Surrogate-model predictions for real and hypothetical materials (not first-principles results)

Calculations on triclinic Fe<sub>2</sub>Mn(BaMn<sub>4</sub>)<sub>2</sub>·8H<sub>2</sub>O [#2] with ML-r2SCAN+U yield a modulus of rigidity of 30.6 GPa.
Calculations on ScB2 on In2AsP(001) with ML-r2SCAN with HSE06 band edges (remark: this method failed a lab check) yield a Schottky barrier to the conduction band of -0.12 eV.
Calculations on Na<sub>3</sub>P(10-10) [P6<sub>3</sub>/mmc] covered by ScAl<sub>3</sub>N<sub>4</sub>(010) [Cm] [wurtzite (11-20)] with ML-r2SCAN+rVV10 with HSE06 band edges yield a valence band lineup (ScAl<sub>3</sub>N<sub>4</sub> measured from Na<sub>3</sub>P) of -1.90 eV.
Calculations on the In<sub>0.5</sub>Ga<sub>0.5</sub>As–In<sub>0.25</sub>Ga<sub>0.75</sub>Sb heterointerface, pseudomorphic on GaSb(001) with ML-HSE06 with spin–orbit coupling (remark: this method failed a lab check) yield a valence band lineup (In<sub>0.5</sub>Ga<sub>0.5</sub>As measured from In<sub>0.25</sub>Ga<sub>0.75</sub>Sb) of -0.49 eV.
Calculations on the (311) surface of IrMgBe2 [Fm-3m] with ML-r2SCAN meta-GGA yield a work function Φ of 3.72 eV.
With ML-HSE06 hybrid DFT, we obtain for the (103) surface of K2GeTe4 [I4/mmm] (from the bulk band edges) a valence band maximum below the vacuum level of 4.70 eV.
With ML-r2SCAN meta-GGA, we obtain for the (100) surface of Cr3B2 [Cmcm] a specific surface energy of 3.41 J m-2.
Calculations on a (10-10)-oriented surface of trigonal Li<sub>3</sub>PrAs<sub>2</sub> (lithium praseodymium arsenide) [#164] (from the bulk band edges) with ML-r2SCAN meta-GGA (remark: 4f levels left out) yield a valence band maximum below the vacuum level of 3.13 eV.
Calculations on SiO$_2$–GeO$_2$–B$_2$O$_3$ glass (74.2 mol% SiO$_2$, 22.7 mol% GeO$_2$, 3.1 mol% B$_2$O$_3$) with ML-r2SCAN+rVV10 (remark: a learned potential made the glass) yield a formation energy per atom (E<sub>form</sub>) of -2.66 eV per atom.
With ML-r2SCAN+rVV10 on a learned potential's paths, we obtain for tellurium vacancy (V<sub>Te</sub>) diffusion in orthorhombic MnTe (manganese telluride) [#62] (ion charge: -2, path: the easiest) an activation energy for migration of 1.00 eV.
Calculations on monoclinic Tl<sub>3</sub>Np<sub>2</sub>PuSe<sub>6</sub> (thallium neptunium plutonium selenide) [#12] with ML-r2SCAN+rVV10 yield a CBM effective mass of 8.6 m_e.
Calculations on glassy Te<sub>50</sub>Ge<sub>40</sub>B<sub>10</sub> with ML-r2SCAN+D3 (remark: a learned potential made the glass) yield a predicted band gap (tail states excluded) of 1.03 eV.